orthorhombic Al5RuSc6 [Cmmm] by ML-r2SCAN meta-GGA → estimated band gap 0.00 eV
triclinic Ca3AcGe2Mo2O12 [P-1] by ML-HSE06 hybrid DFT → estimated band gap 1.14 eV
Ra24Hf3Ti20O69(CO3) [P3m1] by ML-r2SCAN meta-GGA → estimated band gap 3.01 eV
monoclinic NiLa2O5 [C2/m], at T = 300 K by ML-r2SCAN+U → isotopically pure lattice thermal conductivity 4.9 W/(m K)
hexagonal Mn12Er2P7 [P-6] by ML-r2SCAN meta-GGA (remark: 4f levels left out) → estimated band gap 0.00 eV
InxGa1−xN (x = 0.0625)–InxAl1−xN (x = 0.25) heterointerface, strained to GaN (10−10) by ML-HSE06 + spin-orbit coupling (remark: this method failed a lab check) → hole barrier from the first layer into the second 0.25 eV
CdS1−xSex (x = 0.0625)–ZnS1−xTex (x = 0.5) heterointerface, strained to Zn0.875Cd0.125Se (001) by ML-HSE06 + spin-orbit coupling (remark: this method failed a lab check) → hole barrier from the first layer into the second -0.94 eV
(110)-oriented cubic Pd6La2Ge surface [Fm-3m] by ML-r2SCAN meta-GGA → work function 3.68 eV
orthorhombic MnH20C17ClO5 [P212121] by ML-r2SCAN and r2SCAN+rVV10 → electronic permittivity 2.73
amorphous Si54Ga11Se35 by an ML model of a learned potential → density 3.71 g/cm³
tetragonal AlCuLa4 [I422] by ML-r2SCAN meta-GGA → energy of formation -0.18 eV/atom
tetragonal Ir2InSr5 [I4/mcm] by ML-r2SCAN meta-GGA → plasma frequency 2.05 eV
(001)-oriented tetragonal MgNi2Co2 surface [I4/mmm] by ML-r2SCAN meta-GGA → adsorption energy of N by r2SCAN -0.48 eV
V3Ir on β-Ga2O3(001) by ML-r2SCAN meta-GGA → interface energy 0.64 J/m²
monoclinic SrRa3O4 [P21/c] by ML-r2SCANh → electronic permittivity 3.80
Zr3N4 [Pnma], Sc on Zr's site by an ML model of the study of a defect (r2SCAN, against HSE06's band edges) (remark: further charges may be stable) → defect's formation energy in mid-gap, under the growth that favours it 1.12 eV
cubic GaSb(110)/tetragonal SnO(001) stack by ML-r2SCAN+rVV10 with HSE06 band edges → valence offset (film less substrate) 0.26 eV
(103)-oriented tetragonal Ag2Pt5Ni surface [I4/mmm] by ML-r2SCAN meta-GGA → surface energy 1.64 J/m2
SrIn2O4 [Cmcm] by ML-r2SCAN+rVV10 (remark: without LO-TO splitting) → top optical phonon 619 cm-1
Mg6TiO8 [Cmcm] by ML-r2SCAN meta-GGA → hole mass 2.60 m_e
BaLa2F8 [P4/mmm] by ML-HSE06 hybrid DFT → estimated band gap 8.79 eV
trigonal Al4GaZn7 [P-3m1] by ML-r2SCAN meta-GGA → plasma frequency 9.51 eV
amorphous Al0.58Hf0.42OxNy (N/(N+O) = 0.66) by ML-r2SCAN meta-GGA (remark: a learned potential made the glass) → static dielectric constant 16.3
amorphous As9P91 by ML-r2SCAN+rVV10 (remark: a learned potential made the glass) → formation energy 0.06 eV/atom